compound & theory & remark & Ec − EF at the interface [eV] \\
\hline
HfAl3 on 4H-SiC(0001) & ML-r²SCAN with HSE06 band edges & this method failed a lab check & 1.17 \\
CaAl2 on Ge(001) & ML-r²SCAN with HSE06 band edges & this method failed a lab check & 0.33 \\
Mo₃Ge/diamond (110) interface & ML-r²SCAN with HSE06 band edges & this method failed a lab check & 4.34 \\
Hf2Au on Si(110), with segregated Be & ML-r²SCAN with HSE06 band edges & this method failed a lab check & 0.39 \\
YRh on diamond(111) & ML-r²SCAN with HSE06 band edges & this method failed a lab check & 4.14 \\
VSn₂/AlN (0001) interface & ML-r²SCAN with HSE06 band edges & this method failed a lab check & 1.78 \\
Ru/GaN (0001) interface & ML-r²SCAN with HSE06 band edges & this method failed a lab check & 1.78 \\
LaZn₅/ZnTe (110) interface & ML-r²SCAN with HSE06 band edges & this method failed a lab check & 0.86 \\